These calculated values have been blurred a little, so none is exact

| Compound | Symmetry | System | Functional | Remark | Result |
|---|---|---|---|---|---|
| bixbyite In2O3 | - | substitutional C impurity at the O site adjacent to a substitutional F impurity at the O site | approximate DFT-HSE06 | - | transition level below conduction band (+1/-1) 0.18 eV |
| wurtzite AlN | - | substitutional S impurity at the N site adjacent to interstitial N | approximate DFT-HSE06 | S_N–N_i(+4) has rearranged away from the named sites; S_N–N_i(+4) may not be converged; the host may rearrange around S_N–N_i(+2) | transition level below conduction band (+4/+2) 5.16 eV |
| c-Si | - | Pt substitutional adjacent to a S substitutional | approximate DFT-HSE06 | - | transition level below conduction band (+1/0) 0.49 eV |
| zinc-blende GaAs | F-43m, no. 216 | substitutional Zn impurity at the Ga site adjacent to a Ga vacancy | approximate DFT-HSE06 | the host may rearrange around Zn_Ga–v_Ga(-1); Zn_Ga–v_Ga can rearrange into a lower defect | transition level below conduction band (-1/-2) 0.51 eV |
| α-Al2O3 | R-3c | Li on Al's site | approximate DFT-HSE06 | - | transition level below conduction band (-1/-2) 6.49 eV |
| monoclinic HfO2 | - | substitutional Ca impurity at the Hf site adjacent to an O vacancy | approximate DFT-HSE06 | - | transition level below conduction band (-1/-2) 0.84 eV |
| B3 AlAs | - | substitutional Be impurity at the Al site adjacent to interstitial H | approximate DFT-HSE06 | Be_Al–H_i(-2) is lower with its parts further apart | transition level below conduction band (0/-2) 0.34 eV |
| β-Si3N4 | P63/m | Al on Si's site next to Ge on Si's site | approximate DFT-HSE06 | - | transition level below conduction band (0/-1) 4.97 eV |
| Cu2O | Pn-3m | Cl on O's site next to Mg on Cu's site | approximate DFT-HSE06 | Cl_O–Mg_Cu(0) can rearrange into a lower defect; Cl_O–Mg_Cu can rearrange into a lower defect | transition level below conduction band (+1/0) 1.07 eV |
| cubic Y2O3 | Ia-3 | Al on Y's site next to Ge on Y's site | approximate DFT-HSE06 | the host may rearrange around Al_Y–Ge_Y(+3) | transition level below conduction band (+3/+2) 5.03 eV |
| HfZrO4 | Pc, no. 7 | substitutional Sr impurity at the Hf site adjacent to a substitutional Sr impurity at the Hf site, ordered mixed crystal | approximate DFT-HSE06 | the host may rearrange around Sr_Hf–Sr_Hf(0) | transition level below conduction band (0/-2) 4.22 eV |
| wurtzite GaN | - | substitutional Fe impurity at the Ga site adjacent to interstitial Be | approximate DFT-HSE06 | - | transition level below conduction band (+2/+1) 1.85 eV |
| m-ZrO2 | - | substitutional N impurity at the O site adjacent to a substitutional Y impurity at the Zr site | approximate DFT-HSE06 | - | transition level below conduction band (+3/+1) 3.52 eV |
| 2H-MoS2 | P63/mmc | O on S's site next to Ti on Mo's site | approximate DFT-HSE06 | - | transition level below conduction band (-1/-2) 1.24 eV |
| zincite (ZnO) | - | substitutional F impurity at the O site adjacent to a substitutional Si impurity at the Zn site | approximate DFT-HSE06 | F_O–Si_Zn(+1) has rearranged away from the named sites; at or just beyond a band edge in HSE06 | transition level below conduction band (+3/+1) 0.5 eV |
| diamond-cubic Ge | Fd-3m | Bi on Ge's site next to C on Ge's site | approximate DFT-HSE06 | - | transition level below conduction band (+1/0) -0.15 eV |